Crystal  Space group  Theory  Remark  Result
SbOBr  Pnma, orthorhombic  ML-r2SCAN+rVV10  without LO-TO splitting  top zone-centre optical mode 600 1/cm
BaCa3Pu2O8  C2/m, monoclinic  ML-HSE06  -  static εr 19.3